Values estimated by a neural network for possibly hypothetical materials (not simulated directly):

When GeNbSbO5 (Cmcm) is calculated with ML-r2SCAN+rVV10, the heat of formation is -1.97 eV per atom.
When Mn7Se8 (P-4m2) is calculated with ML-r2SCAN, the bulk modulus is 22.8 GPa.
When Na6(AsF6)F6 (R-3) is calculated with ML-r2SCAN (remark: without LO-TO splitting), the ω_max(Γ) is 630 cm-1.
We ran ML-r2SCAN+rVV10 on amorphous germanium-selenium-sulfur (17 at.% Ge, 14 at.% Se and 69 at.% S) (remark: a learned potential made the glass) and found that its energy of formation from the elements is -0.08 eV per atom.
We ran ML-r2SCAN on amorphous iron-yttrium-boron (57 at.% Fe, 15 at.% Y and 28 at.% B) (remark: a learned potential made the glass) and found that its material density is 6.25 g cm⁻³.
When Gd3TaO4Cl4 (P-31c) is calculated with ML-r2SCAN+rVV10, the electron effective mass is 8.6 m_e.
We ran an ML model of the study of adsorption in HSE06+D4 (starting from r2SCAN's structures) on the (110) surface of NaLiBaMgP2 (Pmc21) and found that its adsorption energy E_ads of CO calculated using HSE06 with the D4 dispersion correction is -0.61 eV.
We ran ML-r2SCAN+rVV10 on GaPdIn4 (I4/mcm) and found that its heat of formation is -0.23 eV per atom.
We ran ML-r2SCAN+rVV10 with HSE06 band edges on TiN(001) on top of cubic perovskite-type KTaO3(110) and found that its Φ_Bn is -0.65 eV.
We ran ML-HSE06 with spin–orbit coupling on Al0.3125Ga0.6875As/In0.125Al0.75Ga0.125As0.625P0.375 on GaAs(001) (remark: this method failed a lab check) and found that its conduction band offset ΔE_c (positive if lower in Al0.3125Ga0.6875As) is -0.14 eV.
When the β-(Al0.375Ga0.625)2O3/β-(Al0.75Ga0.25)2O3 heterojunction (substrate: β-Ga2O3(−201)) is calculated with an ML model of a dielectric-dependent hybrid with spin–orbit coupling (remark: this method failed a lab check), the conduction band offset ΔE_c (positive if lower in β-Al0.75Ga1.25O3) is 0.63 eV.
We ran ML-r2SCAN on Sc18Ga3Ge10Bi4Au10 (P-62m) and found that its heat of formation is -0.81 eV per atom.
We ran ML-r2SCAN on the CsSnCl3(110) surface (Pna21) and found that its VBM depth below vacuum is 5.59 eV.
When Nd2Pd4AgSn3 (P-4m2) is calculated with ML-r2SCAN, the Drude plasma frequency is 4.33 eV.
When NaAlW2O8 (C2/c) is calculated with ML-HSE06, the ε_∞ is 2.93.
We ran ML-HSE06 on the Tl3Y2AcSe6(001) surface (C2/m) (from the bulk band edges) and found that its VBM depth below vacuum is 4.11 eV.
We ran ML-r2SCAN on amorphous cobalt-tantalum-silicon-phosphorus (71 at.% Co, 14 at.% Ta, 3 at.% Si and 12 at.% P) (remark: a learned potential made the glass) and found that its material density is 10.17 g cm⁻³.
When Pb(111) on top of orthorhombic perovskite-type NaTaO3(120) is calculated with ML-r2SCAN+rVV10 (remark: this method failed a lab check), the work of interfacial separation per unit area is 0.28 J/m².
When amorphous Ga92Sn8 oxide is calculated with ML-r2SCAN+rVV10 (remark: a learned potential made the glass), the material density is 5.42 g cm⁻³.
When BL CoTeSe3 is calculated with ML-r2SCAN+rVV10 (remark: this method failed a lab check), the separation work is 0.456 J/m².
When the ScTi2Co3(103) surface (P4/mmm) is calculated with ML-r2SCAN, the workfunction is 4.03 eV.
When the Ti3MnN(101) surface (Cmcm) is calculated with ML-r2SCAN, the γ_surf is 2.04 J/m².
We ran ML-r2SCANh on Y3GeN4F (Pnma) and found that its heat of formation is -1.87 eV per atom.
We ran ML-r2SCAN+rVV10 on amorphous Al54Si22Mg14K10 oxide (remark: a learned potential made the glass) and found that its material density is 2.71 g cm⁻³.